# Surrogate-model predictions for real and hypothetical materials

Compound, Space group, Method, Remark, Predicted band gap [eV]
LaY3(CN)6·3H2O, P63/mcm, ML-HSE06, -, 4.88
MoW2Se6, P3m1, ML-HSE06, -, 1.46
AuCu2V2Mg2Na3S9, Pc, ML-HSE06, -, 1.93
MgCs2Te2, P-4m2, ML-HSE06, -, 2.52
GaSc4Te, Pnma, ML-HSE06, -, 0.00
WMn6Te12, Pca21, ML-HSE06, -, 0.00
Bi7As7WSe8S15, P212121, ML-DD-r²SCANH with spin-orbit coupling, -, 1.11
La2Rb2TeS3, P3m1, ML-HSE06, -, 2.25
NH4ScF4, Pnma, ML-HSE06, -, 8.77
HgFr2I2Br2, I4/mmm, ML-HSE06 with spin-orbit coupling, -, 2.08
MgLi2SiSe4, I-4, ML-DD-r²SCANH with spin-orbit coupling, -, 4.53
WCd7Hg8Te8S8, P1, ML-HSE06, -, 0.09
ZrGa24Ge5O48, P2/m, ML-HSE06, -, 4.11
InPrBa2Se5, Cmc21, ML-GW (G0W0 from r²SCAN), 4f levels left out, 2.40
Sn2Ti8Sb6Se40O9, Pbam, ML-HSE06, -, 1.28
Ga4CdP4O, R3m, ML-HSE06, -, 1.97
WMgYLiN4, Pc, ML-HSE06, -, 3.94
FeRuCuO6, P42nm, ML-HSE06, -, 0.67
YKFr2Br6, Fm-3m, ML-HSE06, -, 5.57
Pd2CsSe3, R-3m, ML-HSE06, -, 1.35
Rb2TeS4, C2/m, ML-HSE06, -, 2.21
Sn12Si12O47Se, P1, ML-HSE06, -, 2.73
C11H9Cl2N3Zn, P-1, ML-HSE06, -, 3.65
InAgRb2Br6, P21/c, ML-HSE06, -, 2.06